# A fitted model's guesses for real and hypothetical materials

Compound & Theory & Remark & Predicted electronic band gap ignoring tail states [eV] \\
\hline
non-crystalline Ge7Si12As81 (at.%) & ML-hybrid DFT (HSE06) & a learned potential made the glass & 1.80 \\